Surrogate-model predictions

carbon (C) in Fd-3m, B_C–Re_C / ML-predicted HSE (remark: shallow levels aren't counted) / (+/0) CTL above the VBM: 3.4 eV
rutile germanium(IV) oxide in P4_2/mnm, K_Ge–Cu_i / ML-HSE (remark: shallow levels aren't counted) / (-/2-) CTL above the VBM: 3 eV
m-zirconium(IV) oxide, Re_Zr–Sr_Zr / ML-HSE (remark: shallow levels aren't counted) / (+/0) CTL above the VBM: 2.58 eV
bixbyite In2O3 in Ia-3, K on In's site next to interstitial Na / ML-HSE (remark: shallow levels aren't counted) / (+/0) CTL above the VBM: 0.64 eV
sapphire (aluminum(III) oxide), Sr_Al–Zr_Al / estimated HSE (remark: shallow levels aren't counted) / (+/0) CTL above the VBM: 0.81 eV
hafnium(IV) oxide (HfO2) in Pca2_1, Lu_Hf–W_Hf / ML-estimated HSE (remark: shallow levels aren't counted) / (4-/5-) CTL above the VBM: 5.52 eV
diamond cubic elemental silicon in Fd-3m, Au_Si–Co_i / ML-HSE (remark: shallow levels aren't counted) / (0/-) CTL above the VBM: 0.76 eV
ceria (ceric oxide), P_Ce–Zn_Ce / ML-estimated HSE (remark: shallow levels aren't counted) / (3+/2+) CTL above the VBM: 0.36 eV
β-Ga2O3 in C2/m, C on Ga's site next to interstitial Co / surrogate HSE (remark: shallow levels aren't counted) / (3+/2+) CTL above the VBM: 2.19 eV
indium gallium zinc oxide (InGaZnO4) in P2/m, Mg_In–Na_In, alloy with ordered site occupancy / surrogate HSE (remark: shallow levels aren't counted) / (0/-) CTL above the VBM: 0.77 eV
hafnium(IV) silicate (HfSiO4) in I4_1/amd, As_Si–Y_Hf / surrogate HSE (remark: shallow levels aren't counted) / (0/2-) CTL above the VBM: 4.9 eV
rutile tin(IV) oxide in P4_2/mnm, defect pair of an interstitial beryllium atom and an interstitial vanadium atom / ML-predicted HSE (remark: shallow levels aren't counted) / (5+/4+) CTL above the VBM: 1.53 eV
4H-carborundum, B_C–F_C / ML-predicted HSE (remark: shallow levels aren't counted) / (2+/0) CTL above the VBM: 1.41 eV
h-boron nitride in P6_3/mmc, N_B–Si_N / ML-predicted HSE (remark: shallow levels aren't counted) / (2+/+) CTL above the VBM: 0.34 eV
ZB gallium monoarsenide, defect pair of gallium-site zirconium and an interstitial vanadium atom / ML-HSE (remark: shallow levels aren't counted) / (+/0) CTL above the VBM: 1.22 eV
cubic cadmium(II) telluride, I_Te–Li_i / estimated HSE (remark: shallow levels aren't counted) / (2+/0) CTL above the VBM: 1.43 eV
C-type yttrium sesquioxide, Sr_Y–O_i / ML-predicted HSE (remark: shallow levels aren't counted) / (0/-) CTL above the VBM: 1.18 eV
2H-tungsten(IV) selenide, K_W–Va_W / estimated HSE (remark: shallow levels aren't counted) / (0/-) CTL above the VBM: 0.44 eV
A-type lanthanum sesquioxide, C_O–Cu_i / estimated HSE (remark: shallow levels aren't counted) / (-/3-) CTL above the VBM: 4.93 eV
anatase TiO2 in I41/amd, Mo on Ti's site next to interstitial K / ML-predicted HSE (remark: shallow levels aren't counted) / (3+/2+) CTL above the VBM: 2.84 eV
Cu2O in Pn-3m, Ba on Cu's site next to Lu on Cu's site / ML-HSE (remark: shallow levels aren't counted) / (2+/+) CTL above the VBM: 1.15 eV
wurtzite GaN in P63mc, Mg on Ga's site next to Mo on Ga's site / ML-predicted HSE (remark: shallow levels aren't counted) / (2+/+) CTL above the VBM: 1.23 eV
ordered Hf0.5Zr0.5O2 in Pc, Cu_Zr–Va_Hf, alloy with ordered site occupancy / ML-predicted HSE (remark: shallow levels aren't counted) / (3-/5-) CTL above the VBM: 2.24 eV
wurtzite aluminium nitride, Va_Al–Co_i / ML-HSE (remark: shallow levels aren't counted) / (0/-) CTL above the VBM: 2.79 eV